Rough figures, taken from calculations and perturbed at random.

The approximate HSE06 value of the migration barrier (along [0 0 1]) for Cl migration by the interstitial mechanism in TiO2 (P42/mnm, rutile, charge +1) is about 1.38 eV.
Method: approximate r2SCAN; property: migration barrier (in all three dimensions); structure: Ca migration by the vacancy mechanism in Y2O3 (Ia-3, bixbyite, on Y's site, paired with a vacancy of Y, charge -4) (remark: The guest and the vacancy have formal charges of one sign, so they may repel, and be kept together only by the definition); value: 2.72 eV.
If you need the migration barrier (along [1 0 1]) for Mn migration by the interstitial mechanism in ZrO2 (P21/c, monoclinic, charge +3, unpaired electrons: 4), approximate HSE06 gives about 2.62 eV.
If you need the migration barrier (along [0 0 1]) for interstitial Mo (Mo(i)) diffusion in α-quartz GeO2 (q = +2, unpaired electrons: 2), approximate HSE06 gives 1.23 eV.
Approximate r2SCAN puts the migration barrier (within the (1 0 0) plane) for interstitial Pd (Pd(i)) diffusion in monoclinic ZrO2 (q = +2) at about 3.33 eV.
For Ta migration by the interstitial mechanism in Ge (Fd-3m, diamond-cubic, charge +2, unpaired electrons: 3), we find the approximate r2SCAN migration barrier (in all three dimensions) to be 1.6 eV.
The approximate HSE06 migration barrier (within the (0 0 1) plane) for interstitial Sn (Sn(i)) diffusion in hexagonal BN (q = +2) is about 0.8 eV.
We report the approximate HSE06 migration barrier (within the (0 0 1) plane) for interstitial Ag (Ag(i)) diffusion in wurtzite BeO (q = +1) (remark: In r2SCAN a form with the displaced host atom further from the guest, or the host further rearranged, lies up to 0.2 eV below the lowest compact form) as 0.83 eV.
Using approximate r2SCAN, we find that the migration barrier (in all three dimensions) for Ar migration by the interstitial mechanism in GaSb (F-43m, zinc-blende, charge 0) is 1.3 eV.
Within the approximate HSE06 approximation, the migration barrier (within the (0 0 1) plane) for interstitial Cu (Cu(i)) diffusion in GaN (q = +1) takes the value about 0.5 eV.
